Na₃NiO₂; ML-estimated energy gap; 0.75 eV
Li₃WN₃'s ML-estimated energy of formation is -0.74 eV/at..
H₁.₈Cl₀.₂ -> ML-estimated band gap E_g: 10.97 electron volts
Q: What is the ML-estimated hardness of SnZn₂?
A: 330 HV.
Q: What is the ML-estimated fundamental gap of Sb₂Te₂.₃₈S₀.₆₂?
A: 0.59 electron volts.
Ta₀.₆Nb₁.₄N₀.₈₆ has an ML-estimated thermal conductivity of approximately 46.8 W m⁻¹ K⁻¹.
// Li₄.₇₁Cr₀.₂₉TeO₆: ML-estimated bandgap is 2.88 electron volts
OK so Co(BaF₄)F has an ML-estimated static dielectric constant of 10.9.